## Sc0.54La0.3Si0.16O1.58 glass
ML-HSE06 results
remark: a learned potential made the glass
estimated bandgap energy with band tails included: 5.3 eV

## Ca3Mg3MnO8 in C2/m, at a temperature of 300 K
ML-r²SCAN+U results
lattice contribution to thermal conductivity in the isotopically pure limit: 10 W/(m·K)

## Ca2P2O7 in C2/m
ML-r2SCAN results
CBM effective mass: 0.5 m_0

## NaBaH2F in Pnma
ML-r2SCAN results
electronic part of the relative permittivity (ε_el): 3.0

## cubic AlSb (110) covered by cubic BP (110)
ML-r²SCAN+rVV10 with HSE06 band edges results
valence band offset of BP with respect to AlSb: -0.1 eV

## BaLiScTe3 in P21/m, (10-1) slab, from the bulk band edges
ML-r²SCAN+rVV10 results
IP: 3.9 eV

## Nb2SbS10 in P21212
ML-HSE06 results
electronic part of the relative permittivity (ε_el): 5.4

## MgZr2Zn11MoPt4 in P4/mmm
ML-r2SCAN results
bulk elastic modulus: 138 GPa

## diamond (110) covered by MoNi3
ML-r²SCAN with HSE06 band edges results
remark: this method failed a lab check
electron barrier height: 4.3 eV

## BaCuAsS4 in I-4, neutral point defect V(S), S-rich conditions
ML-r2SCAN results
formation energy E_f: 0.7 eV

## ZrCoBi in F-43m, Sn on Bi's site
ML-r²SCAN with HSE06 band edges results
remark: further charges may be stable
E(0/+) - E_VBM: 0.2 eV

## C30H28N2O14Zn3 in P-1
ML-r²SCAN, quasi-harmonic to first order results
mean linear thermal expansion coefficient at 300 K from r2SCAN: 15 10⁻⁶/K

## GdFeO3 in Pnma, at 300 K
ML-r2SCAN results
lattice contribution to thermal conductivity in the isotopically pure limit: 6 W/(m·K)

## Si0.51Zr0.49O2 glass
ML-r²SCAN with HSE06's shift results
remark: a learned potential made the glass; this method failed a lab check
estimated Tauc band gap: 5.6 eV

## NiSn in P6/mmm, Sn_Ni + Ni_Sn antisite pair, charge: 0
ML-r2SCAN results
formation energy of a pair of neighbouring anti-site defects: 2.7 eV

## monolayer ZrS2 on Mo(110)
ML-r²SCAN+rVV10 with HSE06 band edges results
remark: this method failed a lab check
electron barrier height: 0.6 eV

## Al0.625Ga0.375As0.0625Sb0.9375/In0.5Ga0.5As0.375Sb0.625 grown on InP(001)
ML-HSE06 + spin-orbit coupling results
remark: this method failed a lab check
valence band offset of Al0.625Ga0.375As0.0625Sb0.9375 with respect to In0.5Ga0.5As0.375Sb0.625: -0.1 eV

## 1L-MoSSe (Se side down) contacted by Mo (110)
ML-r²SCAN+rVV10 with HSE06 band edges results
remark: this method failed a lab check
electron barrier height: 0.9 eV

## Mn3ZnB4 in Pmmm
ML-r2SCAN results
bulk elastic modulus: 166 GPa

## SrCaSi in Pnma, neutral point defect V(Ca), Ca-rich conditions
ML-r2SCAN results
formation energy E_f: 2.6 eV

## Zr6In2OF in Fm-3m
ML-r2SCAN results
free-carrier plasma frequency: 3.2 eV

## LaAl9V3BiIr2O26 in P21/c
ML-r²SCAN+U results
estimated electronic band gap: 1.2 eV

## Zn0.63In0.25Si0.12O1.25 glass
ML-r2SCAN results
remark: a learned potential made the glass
total dielectric constant (electronic + ionic): 13

## Li7Pd2Sb9Sn6 in P3m1
ML-r2SCAN results
ΔH_f: -0.3 eV/atom